Task: estimate the ML-r²SCAN+rVV10 with HSE06 band edges result for rhombohedral GeTe(11-20) deposited on α-Zn₂SiO₄(11-20).
Answer: valence band lineup (GeTe measured from Zn₂SiO₄) 3.5 eV

Q: What does ML-r²SCAN+rVV10 with HSE06 band edges give for cubic CdS(111)B deposited on monoclinic ZrO₂(110)?
A: The valence band lineup (CdS measured from ZrO₂) is 1.2 eV.

Task: estimate the ML-r²SCAN+rVV10 with HSE06 band edges result for hexagonal BN(0001) deposited on cubic SrSe(100).
Answer: valence band lineup (BN measured from SrSe) -2.0 eV

Task: estimate the ML-r²SCAN+rVV10 with HSE06 band edges result for P21/m ZrS3(001) on I4/mmm Ba2SnO4(001).
Answer: valence band lineup (ZrS₃ measured from Ba₂SnO₄) -0.9 eV

Task: estimate the ML-r²SCAN+rVV10 with HSE06 band edges result for P42/mnm GeO2(100) on P-3m1 MgI2(0001).
Answer: valence band lineup (GeO₂ measured from MgI₂) -2.8 eV

Q: What does ML-r²SCAN+rVV10 with HSE06 band edges give for B1 LiF(100) deposited on rhombohedral LiRhO₂(10-14)?
A: The valence band lineup (LiF measured from LiRhO₂) is -4.5 eV.

Task: estimate the ML-r²SCAN+rVV10 with HSE06 band edges result for cubic SrF₂(110) deposited on cubic BaSnO₃(100).
Answer: valence band lineup (SrF₂ measured from BaSnO₃) -2.8 eV

Task: estimate the ML-r²SCAN+rVV10 with HSE06 band edges result for C2221 BaNb2O6(001) on Cmc21 Ag2GeS3(100).
Answer: valence band lineup (BaNb₂O₆ measured from Ag₂GeS₃) -2.0 eV

Q: What does ML-r²SCAN+rVV10 with HSE06 band edges give for P-3m1 Rb2PtC2(11-20) on Fm-3m GeTe(100)?
A: The valence band lineup (Rb₂PtC₂ measured from GeTe) is -0.3 eV.

Task: estimate the ML-r²SCAN+rVV10 with HSE06 band edges result for trigonal Si₃N₄(10-10) deposited on trigonal BaZnO₂(01-12).
Answer: valence band lineup (Si₃N₄ measured from BaZnO₂) 0.8 eV

Q: What does ML-r²SCAN+rVV10 with HSE06 band edges give for orthorhombic Bi₂SiO₅(100) deposited on tetragonal GeO₂(100)?
A: The valence band lineup (Bi₂SiO₅ measured from GeO₂) is 0.3 eV.

Task: estimate the ML-r²SCAN+rVV10 with HSE06 band edges result for I41/amd TiO2(101) on Pm-3m PbTiO3(100).
Answer: valence band lineup (TiO₂ measured from PbTiO₃) -1.2 eV

Q: What does ML-r²SCAN+rVV10 with HSE06 band edges give for hexagonal CdSe(10-10) deposited on rhombohedral RbLuS₂(10-11)?
A: The valence band lineup (CdSe measured from RbLuS₂) is 0.2 eV.

Task: estimate the ML-r²SCAN+rVV10 with HSE06 band edges result for P-3m1 CaMg2N2(10-11) on P3121 AlPO4(0001).
Answer: valence band lineup (CaMg₂N₂ measured from AlPO₄) 4.0 eV

Q: What does ML-r²SCAN+rVV10 with HSE06 band edges give for orthorhombic Sc₂Se₃(001) deposited on cubic BeS(110)?
A: The valence band lineup (Sc₂Se₃ measured from BeS) is 1.4 eV.

Task: estimate the ML-r²SCAN+rVV10 with HSE06 band edges result for P-3m1 BaMg2P2(0001) on R-3 MgTiO3(0001).
Answer: valence band lineup (BaMg₂P₂ measured from MgTiO₃) 3.9 eV

Q: What does ML-r²SCAN+rVV10 with HSE06 band edges give for cubic CdS(110) deposited on orthorhombic BaSiN₂(010)?
A: The valence band lineup (CdS measured from BaSiN₂) is -2.0 eV.

Task: estimate the ML-r²SCAN+rVV10 with HSE06 band edges result for hexagonal ZnO(11-20) deposited on chalcopyrite-type CuPN₂(110), fit 4.
Answer: valence band lineup (ZnO measured from CuPN₂) -1.2 eV

Task: estimate the ML-r²SCAN+rVV10 with HSE06 band edges result for cubic AgBr(100) deposited on cubic Ge(100), fit 2.
Answer: valence band lineup (AgBr measured from Ge) -1.3 eV

Task: estimate the ML-r²SCAN+rVV10 with HSE06 band edges result for tetragonal Rb₂HgO₂(001) deposited on tetragonal InGaAs₂(100) [zincblende (110)], fit 2.
Answer: valence band lineup (Rb₂HgO₂ measured from InGaAs₂) 0.2 eV

Q: What does ML-r²SCAN+rVV10 with HSE06 band edges give for tetragonal LaOCl(001) deposited on antiferroelectric PbZrO₃(001)?
A: The valence band lineup (LaOCl measured from PbZrO₃) is -2.3 eV.

Q: What does ML-r²SCAN+rVV10 with HSE06 band edges give for SiC(110) [F-43m] deposited on orthorhombic PdSe₂(001)?
A: The valence band lineup (SiC measured from PdSe₂) is -1.2 eV.

Task: estimate the ML-r²SCAN+rVV10 with HSE06 band edges result for orthorhombic RuP₂(101) deposited on columbite-type CaNb₂O₆(010), fit 2.
Answer: valence band lineup (RuP₂ measured from CaNb₂O₆) 3.7 eV

Task: estimate the ML-r²SCAN+rVV10 with HSE06 band edges result for R-3 ZnPtF6(01-12) on R-3m RbNdSe2(0001) (remark: 4f levels left out).
Answer: valence band lineup (ZnPtF₆ measured from RbNdSe₂) -3.4 eV